Machine-learning estimates for known or invented materials (not calculations)

1. Ag2PbSiSe4 [Cm]: ML-HSE06 predicted band gap 1.53 eV